Rough figures, taken from calculations and perturbed at random.

The approximate r²SCAN+rVV10 value of the unrelaxed W<sub>sep</sub> for the CoSi<sub>2</sub>(111)/1L-MoSi<sub>2</sub>N<sub>4</sub> junction is about 0.5 J m⁻².
For the interface between largely disordered HfRu and a-ZrO<sub>2</sub>, with 7 interfacial O atoms per nm² (remark: a learned potential made the glass), the rigid work of separation expected from approximate r2SCAN meta-GGA is about 3.92 J m⁻².
Note on the interface between Y<sub>3</sub>Ni and a-SiO<sub>2</sub> (remark: a learned potential made the glass): rigid work of separation with approximate r2SCAN meta-GGA is about 3.86 J m⁻².
As for the interface between Mn<sub>3</sub>Pt and a-SiO<sub>2</sub> (remark: a learned potential made the glass), the rigid work of separation with approximate r2SCAN meta-GGA comes out at about 0.88 J m⁻².
The approximate r2SCAN meta-GGA rigid work of separation for the interface between Mo<sub>3</sub>Cr and a-ZrO<sub>2</sub> (remark: a learned potential made the glass) is 3.3 J m⁻².
Our approximate r2SCAN meta-GGA estimate of the rigid work of separation for the interface between crystalline W<sub>3</sub>VN<sub>4</sub> and a-ZrO<sub>2</sub>, with 2 interfacial O atoms per nm² (remark: a learned potential made the glass) is 3.47 J m⁻².
Note on the NiAl(110)/1L-SnSe<sub>2</sub> junction (remark: the sheet didn't stay whole): unrelaxed W<sub>sep</sub> with approximate r²SCAN+rVV10 is about 4.2 J m⁻².
For Pb3Nb on amorphous Al2O3 (remark: a learned potential made the glass), approximate r2SCAN meta-GGA gives the rigid work of separation as about 0.1 J m⁻².
The approximate r2SCAN meta-GGA number for the rigid work of separation of the interface between crystalline Ir and a-Al<sub>2</sub>O<sub>3</sub>, with 4.5 interfacial O atoms per nm² (remark: a learned potential made the glass) is 1.92 J m⁻².
The approximate r²SCAN+rVV10 prediction for the unrelaxed W<sub>sep</sub> of monolayer SnS2 on Ti(10-11) (remark: the sheet didn't stay whole) is 10.18 J m⁻².
We consider the W(111)/1L-Bi<sub>2</sub>Te<sub>3</sub> junction, for which the approximate r²SCAN+rVV10 unrelaxed W<sub>sep</sub> is about 2.9 J m⁻².
In approximate r2SCAN meta-GGA, the rigid work of separation associated with the interface between crystalline CuNb and a-HfSiO<sub>4</sub>, with 4.5 interfacial O atoms per nm² (remark: a learned potential made the glass) is 2.12 J m⁻².
The approximate r²SCAN+rVV10 value of the unrelaxed W<sub>sep</sub> for the NiAl(110)/1L-MoSSe (S side down) junction is 1.1 J m⁻².
As for the ZrC(100)/1L-BiOI junction, the unrelaxed W<sub>sep</sub> with approximate r²SCAN+rVV10 comes out at about 0.31 J m⁻².
Question: For crystalline YZrN2 on amorphous Al2O3 with 2 O/nm² between them (remark: a learned potential made the glass), what is the rigid work of separation in approximate r2SCAN meta-GGA? Answer: about 4.15 J m⁻².
For the interface between largely disordered CaW and a-HfO<sub>2</sub>, with 2 interfacial O atoms per nm² (remark: a learned potential made the glass), the rigid work of separation expected from approximate r2SCAN meta-GGA is about 3.28 J m⁻².
Estimated unrelaxed W<sub>sep</sub> for monolayer GaS on Pb(100) (approximate r²SCAN+rVV10): 0.31 J m⁻².
